Estimates, from a fitted model

Columns: ML-estimated lattice parameter [nm]; ML-estimated ΔH_f [eV/atom]
rhombohedral NaTbO2 (#166) | 0.357 -3.1
hexagonal TiNi2 (#194) | 0.500 -0.37
tetragonal Yb12Co1.32Zn3.68 (#139) | 0.96 -0.21
CsSm3F10 (Fm-3m) | 0.86 -4.2
trigonal Rb1.21Cs0.79PdC2 (#164) | 0.547 -0.05
cubic PrPt4As12 (#204) | 0.91 -0.54
cubic LaHfTa (#229) | 0.418 0.02
cubic Pd2BH (#225) | 0.523 -0.19